Learned estimates of DFT results for known or invented materials (not simulated directly)

formula, theory, remark, work of separation [J/m2]
CuBSe2(110) [I-42d] deposited on SrO(100) [Fm-3m], ML-r2SCAN+rVV10, this method failed a lab check, 0.33
CrB4(101) [Pnnm] deposited on BaSnO3(100) [Pm-3m], ML-r2SCAN+rVV10, this method failed a lab check, 2.34
InP(110) [F-43m] deposited on Gd2Ti2O7(110) [Fd-3m], ML-r2SCAN+rVV10, this method failed a lab check, 0.48
MgPd(111) [Pm-3m] deposited on InAs(110) [F-43m], ML-r2SCAN+rVV10, this method failed a lab check, 1.70
CaNb2O4(010) [Pbcm] deposited on C(110) [Fd-3m], ML-r2SCAN+rVV10, this method failed a lab check, 1.52
AgSbF6(110) [Ia-3] deposited on CeO2(111) [Fm-3m], ML-r2SCAN+rVV10, this method failed a lab check, 0.77
Ia-3d Gd3Ga5O12(110) on F-43m BeS(110), ML-r2SCAN+rVV10, this method failed a lab check, 1.56
"ZrH2(101) [I4/mmm] deposited on Cu(100) [Fm-3m], coincidence cell 4", ML-r2SCAN+rVV10, this method failed a lab check, 2.54